## hexagonal AuSn(10-11)/B1 lithium fluoride (100)
ML-r²SCAN+rVV10 with HSE06 band edges results
remark: this method failed a lab check
electron barrier: 5.58 eV

## tetragonal Zr2Ni(211)/trigonal GST(0001)
ML-r²SCAN+rVV10 with HSE06 band edges results
remark: this method failed a lab check
electron barrier: 0.12 eV

## orthorhombic nickel germanide (001)/cubic rubidium bromide (100)
ML-r²SCAN+rVV10 with HSE06 band edges results
remark: this method failed a lab check
electron barrier: 2.22 eV

## cubic cobalt monosilicide (100)/tetragonal copper cadmium germanium selenide (001)
ML-r²SCAN+rVV10 with HSE06 band edges results
remark: this method failed a lab check
electron barrier: 0.09 eV

## tetragonal VNi3(001)/skutterudite iridium triarsenide (100)
ML-r²SCAN+rVV10 with HSE06 band edges results
remark: this method failed a lab check
electron barrier: 1.04 eV

## cubic Sc3InN(110)/4H silicon carbide (10-10)
ML-r²SCAN+rVV10 with HSE06 band edges results
remark: this method failed a lab check
electron barrier: 1.60 eV

## MgCu2-type ZrW2(100)/cubic germanium telluride (111)
ML-r²SCAN+rVV10 with HSE06 band edges results
remark: this method failed a lab check
electron barrier: 0.21 eV

## body-centered cubic potassium(100)/cubic indium arsenide (100)
ML-r²SCAN+rVV10 with HSE06 band edges results
remark: this method failed a lab check
electron barrier: -0.57 eV

## I4/mmm MoSi2(001) on I41/amd HfSiO4(110)
ML-r²SCAN+rVV10 with HSE06 band edges results
remark: this method failed a lab check
electron barrier: 2.01 eV

## hexagonal carbon(0001)/cubic copper niobium selenide (100)
ML-r²SCAN+rVV10 with HSE06 band edges results
remark: this method failed a lab check
electron barrier: 1.40 eV

## face-centered cubic palladium(110)/cubic carbon(110), coincidence cell 4
ML-r²SCAN+rVV10 with HSE06 band edges results
remark: this method failed a lab check
electron barrier: 4.10 eV

## orthorhombic ZrPtGe(100)/orthorhombic dicalcium silicide (011)
ML-r²SCAN+rVV10 with HSE06 band edges results
remark: this method failed a lab check
electron barrier: 0.47 eV

## Fm-3m Ir(110) on P3121 AlAsO4(0001)
ML-r²SCAN+rVV10 with HSE06 band edges results
remark: this method failed a lab check
electron barrier: 1.58 eV

## face-centered cubic lead(100)/orthorhombic strontium stannate (010)
ML-r²SCAN+rVV10 with HSE06 band edges results
remark: this method failed a lab check
electron barrier: 0.44 eV

## Pnma NiGe(101) on Amm2 La4O4Se3(010)
ML-r²SCAN+rVV10 with HSE06 band edges results
remark: this method failed a lab check
electron barrier: 0.82 eV

## rock-salt ThGe(100)/hexagonal gallium nitride (10-10)
ML-r²SCAN+rVV10 with HSE06 band edges results
remark: this method failed a lab check
electron barrier: 1.06 eV

## P4/mmm BaNb7O9(001) on P63/mmc Zr2N2S(0001)
ML-r²SCAN+rVV10 with HSE06 band edges results
remark: this method failed a lab check
electron barrier: -0.14 eV

## CsCl-type ErMg(110)/trigonal CaMg2As2(10-11), coincidence cell 2
ML-r²SCAN+rVV10 with HSE06 band edges results
remark: this method failed a lab check; 4f levels left out
electron barrier: 0.41 eV

## cubic scandium monosulfide (100)/Ga4Zr3O12(001) (P-1), coincidence cell 2
ML-r²SCAN+rVV10 with HSE06 band edges results
remark: this method failed a lab check
electron barrier: 0.49 eV

## I4/mmm NbPd3(001) on F-43m ZnTe(110), fit 2
ML-r²SCAN+rVV10 with HSE06 band edges results
remark: this method failed a lab check
electron barrier: 0.92 eV

## bct indium(001)/cubic zinc selenide (100)
ML-r²SCAN+rVV10 with HSE06 band edges results
remark: this method failed a lab check
electron barrier: 1.06 eV

## monoclinic Cu6Sn5(100)/tetragonal barium hydride iodide (001)
ML-r²SCAN+rVV10 with HSE06 band edges results
remark: this method failed a lab check
electron barrier: 1.58 eV

## I4/mmm MoSi2(101) on Cmcm Gd3NbO7(100)
ML-r²SCAN+rVV10 with HSE06 band edges results
remark: this method failed a lab check; 4f levels left out
electron barrier: 0.80 eV

## orthorhombic platinum digermanide (110)/monoclinic hafnium oxide (10-1)
ML-r²SCAN+rVV10 with HSE06 band edges results
remark: this method failed a lab check
electron barrier: 2.04 eV

## CuAu-type NbIr(110)/tetragonal Zr3GeO8(103)
ML-r²SCAN+rVV10 with HSE06 band edges results
remark: this method failed a lab check
electron barrier: 1.69 eV

## hexagonal titanium(10-11)/orthorhombic Pb2OClF(001)
ML-r²SCAN+rVV10 with HSE06 band edges results
remark: this method failed a lab check
electron barrier: 0.75 eV

## hexagonal magnesium diboride (10-10)/tetragonal lead titanate (100)
ML-r²SCAN+rVV10 with HSE06 band edges results
remark: this method failed a lab check
electron barrier: 0.35 eV

## cubic HoTl(110)/cubic silicon(110)
ML-r²SCAN+rVV10 with HSE06 band edges results
remark: this method failed a lab check; 4f levels left out
electron barrier: 0.47 eV

## β-Co(110)/orthorhombic antimony trisulfide (100)
ML-r²SCAN+rVV10 with HSE06 band edges results
remark: this method failed a lab check
electron barrier: 0.83 eV

## P4/nmm InBi(001) on Fm-3m CaO(100), fit 2
ML-r²SCAN+rVV10 with HSE06 band edges results
remark: this method failed a lab check
electron barrier: 3.92 eV

## cubic ZrMo2(111)/trirutile magnesium antimonate (101)
ML-r²SCAN+rVV10 with HSE06 band edges results
remark: this method failed a lab check
electron barrier: -0.21 eV

## MgCu2-type ZrW2(111)/rhombohedral bismuth selenide (0001)
ML-r²SCAN+rVV10 with HSE06 band edges results
remark: this method failed a lab check
electron barrier: -0.54 eV